Predictions of a model fitted to DFT for real and hypothetical materials (not calculations)

| crystal | space group | system | method | remark | result |
|---|---|---|---|---|---|
| amorphous aluminum silicon hafnium oxynitride (Si/(Al+Si+Hf) = 0.33, Hf/(Al+Si+Hf) = 0.14, N/(N+O) = 0.2) | - | - | ML-DFT-r2SCAN | a learned potential made the glass | ε_s 9.1 |
| InP/In0.375Al0.1875Ga0.4375As heterojunction on GaAs(001) | - | - | ML-HSE06+SOC | this method failed a lab check | CBO (In0.375Al0.1875Ga0.4375As − InP) 0.05 eV |
| Ti4Zr2Hf2SeN10 | Pmc21 | at 300 K | ML-DFT-r2SCAN | - | κ_lat without phonon-isotope scattering 4.9 W/(m K) |
| CaPd2Ga2 intermetallic | Cmc21 | - | ML-DFT-r2SCAN | without LO-TO splitting | highest optical phonon frequency at Γ 226 cm-1 |
| amorphous As37Sr33Al30 oxide | - | - | ML-DFT-r2SCAN | a learned potential made the glass | form. energy -2.76 eV per atom |
| In0.25Ga0.75As/In0.3125Al0.6875As heterojunction on In0.25Ga0.75As(001) | - | - | ML-HSE06+SOC | this method failed a lab check | CBO (In0.3125Al0.6875As − In0.25Ga0.75As) 0.68 eV |
| molybdenum nickel phosphide (MoNi4P) | Pmma | - | ML-DFT-r2SCAN | - | predicted band-gap energy 0.00 eV |
| Y8Zn15Ni4B2Pt4 | P2/m | - | ML-DFT-r2SCAN | - | bare plasma frequency ω_pl 3.12 eV |
| Zn2SeTe | R3m | - | ML-DFT-r2SCAN | without LO-TO splitting | highest optical phonon frequency at Γ 211 cm-1 |
| R-3m CuInO2(01-12) on Fm-3m Cu(111) | - | - | ML-r²SCAN+rVV10 | this method failed a lab check | work of separation 1.65 J m⁻² |
| cesium scandium oxide (CsScO2) | Pna21 | interstitial scandium diffusion, ion charge: 2, path: the easiest | ML-HSE06 on a learned potential's paths | - | activation barrier for hopping 1.23 eV |
| MnAlSbO5 | Pbam | - | ML-DFT-HSE06 | - | predicted band-gap energy 2.07 eV |